Approximate values from a learned model for materials that may not exist (not simulated directly).

Q: What does ML-r²SCAN+rVV10 with HSE06 band edges give for I-43d Y2C3(100) on P213 ZrOS(100) (remark: this method failed a lab check)?
A: The electron barrier height is 0.69 eV.

Q: What does ML-r2SCAN give for RhSb on Si(110), with segregated H?
A: The interface energy E_int is 0.12 J m⁻².